Surrogate-model predictions for possibly hypothetical materials:

We ran ML-r²SCANh on calcium titanium oxide (CaTiO3) [No. 161] and found that its optical dielectric constant is 4.89.
When Bi3Nb3O14Te [No. 146] is calculated with ML-HSE06, on the structure from r²SCAN, the optical dielectric constant is 5.44.
When Bi2SSe2 [No. 58] is calculated with ML-HSE06 hybrid DFT, the optical dielectric constant is 13.6.
We ran ML-r2SCAN meta-GGA on F6LiNaTi [No. 150] and found that its high-frequency dielectric constant ε∞ (r2SCAN) is 2.17.
We ran ML-r2SCAN meta-GGA on CsNaPRb [No. 164] and found that its high-frequency dielectric constant ε∞ (r2SCAN) is 5.99.
We ran ML-HSE06 hybrid DFT on Fe3GeMg6NaO17P [No. 8] and found that its optical dielectric constant is 3.83.
We ran ML-PBE0 on CsHO3Se [No. 2] and found that its optical dielectric constant is 2.51.
When Cu5F14Sr2 [No. 15] is calculated with ML-HSE06 hybrid DFT, the optical dielectric constant is 2.31.
We ran ML-HSE06 hybrid DFT on IrLa2O6 [No. 19] and found that its optical dielectric constant is 5.20.
We ran ML-HSE06 hybrid DFT on MoO6Sc2 [No. 41] and found that its optical dielectric constant is 4.54.
We ran ML-r2SCAN meta-GGA on Hf7O16Ti [No. 2] and found that its optical dielectric constant is 4.81.
We ran ML-r2SCAN meta-GGA on GeKO6SrTa [No. 216] and found that its high-frequency dielectric constant ε∞ (r2SCAN) is 4.30.
We ran ML-HSE06 hybrid DFT on In2S4Si [No. 12] and found that its optical dielectric constant is 9.2.
When CsLi2CeB3PbSe9 [P21/m] is calculated with ML-r2SCAN meta-GGA, the high-frequency dielectric constant ε∞ (r2SCAN) is 6.28.
We ran ML-r²SCAN+U and HSE06 on F24MnNb3P6 [No. 1] and found that its optical dielectric constant is 2.36.
When Al2LiPS2 [No. 36] is calculated with ML-HSE06 hybrid DFT, the optical dielectric constant is 4.88.
We ran ML-r2SCAN meta-GGA on C14H34N12O12S4 [No. 2] and found that its high-frequency dielectric constant ε∞ (r2SCAN) is 2.63.
We ran ML-r2SCAN meta-GGA on Er2SiO4Se [Cmce] and found that its optical dielectric constant is 4.58.
We ran ML-r²SCANh on Ba3CaO4 [No. 221] and found that its optical dielectric constant is 3.75.
When melilite-type Be2GeLa2O7 is calculated with ML-HSE06 hybrid DFT, the optical dielectric constant is 3.46.
We ran ML-r²SCAN and r²SCAN+rVV10 on AsS3 [No. 169] and found that its optical dielectric constant is 5.29.
When CaO2Ti [No. 166] is calculated with ML-r²SCAN+U and HSE06, the optical dielectric constant is 5.81.
We ran ML-r2SCAN meta-GGA on BiO9Sb3 [No. 15] and found that its high-frequency dielectric constant ε∞ (r2SCAN) is 4.54.
When Ag2CuPSe4 [No. 121] is calculated with ML-r²SCAN and r²SCAN+rVV10, the optical dielectric constant is 10.5.
When InP2S6Tl [No. 2] is calculated with ML-r²SCAN and r²SCAN+rVV10, the optical dielectric constant is 5.93.
We ran ML-r2SCAN meta-GGA on Al5CuS4Se4 [No. 111] and found that its high-frequency dielectric constant ε∞ (r2SCAN) is 5.33.
When Sr3ScMn3FeO12 [C2] is calculated with ML-HSE06 hybrid DFT, the optical dielectric constant is 5.26.
We ran ML-HSE06 hybrid DFT on AgOSSc [No. 160] and found that its optical dielectric constant is 6.00.
We ran ML-HSE06 hybrid DFT on AsGeLaO6 [No. 149] and found that its optical dielectric constant is 3.52.
When Ag2Se4SiSr [No. 121] is calculated with ML-HSE06 hybrid DFT, the optical dielectric constant is 6.36.
When Co2NiO6Sn [No. 195] is calculated with ML-HSE06 hybrid DFT, the optical dielectric constant is 5.32.
When ThNI [P4/nmm] is calculated with ML-r²SCAN and r²SCAN+rVV10, the optical dielectric constant is 5.75.